Estimated by a model fitted to DFT

ML-predicted HSE06 predicts that the Fe_Si-F_i associate in alpha-quartz SiO2 (space group P3221) (remark: shallow levels aren't counted) has an acceptor level (0/−) below E_c of 5.35 eV.

ML-HSE06 gives the I_O-C_i associate in A-La2O3 (remark: shallow levels aren't counted) a transition level (−/3−) below E_c of 0.43 eV.

ML-estimated HSE06 predicts that the Be_Hf-Sr_Hf associate in o-HfO2 (space group Pca21) (remark: shallow levels aren't counted) has a transition level (0/2−) below E_c of 4.68 eV.